These calculated values have been blurred a little, so none is exact

1. ordered Hf0.5Zr0.5O2 [Pc], Sr_Hf-Sr_Hf, an ordered alloy: approximate HSE (remark: Sr_Hf–Sr_Hf(-4) can rearrange into a lower defect) pair binding energy for Sr_Hf⁻² + Sr_Hf⁻² -> (Sr_Hf-Sr_Hf)⁻⁴ (positive = bound) -0.82 eV
2. m-HfO2, La_Hf-Zr_Hf: approximate HSE pair binding energy for La_Hf⁰ + Zr_Hf⁰ -> (La_Hf-Zr_Hf)⁰ (positive = bound) -0.25 eV